Output of a DFT surrogate:

## NiFeP glass (atomic ratio Ni:Fe:P = 53:12:35)
ML-r²SCAN results
remark: a learned potential made the glass
formation energy: -0.3 eV/atom

## SiC₁.₇₆₇N₀.₅₆₇ glass (ρ = 3.029 g/cm³)
ML-r2SCAN+rVV10 results
remark: a learned potential made the glass
formation energy: 0.1 eV/atom

## amorphous Sb55Te24S17Se4
ML-r2SCAN+rVV10 results
remark: a learned potential made the glass
formation energy: 0.0 eV/atom

## Hf₁₆.₁Ta₁₂.₂Ba₄.₆O₆₇.₂ glass
ML-r2SCAN+rVV10 results
remark: a learned potential made the glass
formation energy: -3.4 eV/atom

## BC glass (atomic ratio B:C = 63:37, ρ = 2.101 g/cm³)
ML-r2SCAN+rVV10 results
remark: a learned potential made the glass
formation energy: 0.4 eV/atom

## amorphous B17Y56Si27 at 2.755 g/cm³
ML-r2SCAN+rVV10 results
remark: a learned potential made the glass
formation energy: -0.2 eV/atom

## Si₂₃.₆Al₇.₁Y₄.₆O₆₄.₇ glass
ML-r2SCAN+rVV10 results
remark: a learned potential made the glass
formation energy: -3.1 eV/atom

## GaSiP glass (atomic ratio Ga:Si:P = 55:20:25)
ML-r²SCAN results
remark: a learned potential made the glass
formation energy: -0.1 eV/atom

## Sr₂₀Ti₂₀O₆₀ glass
ML-r2SCAN+rVV10 results
remark: a learned potential made the glass
formation energy: -3.4 eV/atom

## FeGaP glass (atomic ratio Fe:Ga:P = 69:14:17)
ML-r²SCAN results
remark: a learned potential made the glass
formation energy: -0.1 eV/atom

## In₁₁.₃Ge₉.₅Sn₇.₄Si₇O₆₄.₈ glass
ML-r2SCAN+rVV10 results
remark: a learned potential made the glass
formation energy: -2.0 eV/atom

## Al₃₁.₃Mg₄.₈Si₄O₅₉.₈ glass
ML-r2SCAN+rVV10 results
remark: a learned potential made the glass
formation energy: -3.2 eV/atom

## WSbS glass (atomic ratio W:Sb:S = 4:32:64)
ML-r2SCAN+rVV10 results
remark: a learned potential made the glass
formation energy: -0.2 eV/atom

## Si–B–O–N glass (22.9 at.% Si, 16.6 at.% B, 39.9 at.% O and 20.6 at.% N)
ML-r2SCAN+rVV10 results
remark: a learned potential made the glass
formation energy: -2.1 eV/atom

## amorphous Ta40Ge60
ML-r2SCAN+rVV10 results
remark: a learned potential made the glass
formation energy: 0.0 eV/atom

## GeSbTe glass (atomic ratio Ge:Sb:Te = 28:12:60)
ML-r2SCAN+rVV10 results
remark: a learned potential made the glass
formation energy: 0.0 eV/atom

## amorphous Al92Ta5La3 oxide
ML-r2SCAN+rVV10 results
remark: a learned potential made the glass
formation energy: -3.2 eV/atom

## NiMoB glass (atomic ratio Ni:Mo:B = 78:15:7)
ML-r²SCAN results
remark: a learned potential made the glass
formation energy: 0.1 eV/atom

## TaCoB glass (atomic ratio Ta:Co:B = 41:39:20)
ML-r²SCAN results
remark: a learned potential made the glass
formation energy: -0.1 eV/atom

## amorphous Hf41La40Ba10Sn9 oxide
ML-r2SCAN+rVV10 results
remark: a learned potential made the glass
formation energy: -3.5 eV/atom

## GeAsTeSe glass (atomic ratio Ge:As:Te:Se = 18:50:22:10)
ML-r2SCAN+rVV10 results
remark: a learned potential made the glass
formation energy: 0.1 eV/atom

## Ge₂₂.₃Ba₈Bi₃.₃Ti₂.₉O₆₃.₄ glass
ML-r2SCAN+rVV10 results
remark: a learned potential made the glass
formation energy: -2.2 eV/atom

## amorphous Zn48Si27B25 oxynitride with 13% N
ML-r2SCAN+rVV10 results
remark: a learned potential made the glass
formation energy: -2.1 eV/atom

## GaTeSe glass (atomic ratio Ga:Te:Se = 27:21:52)
ML-r2SCAN+rVV10 results
remark: a learned potential made the glass
formation energy: -0.4 eV/atom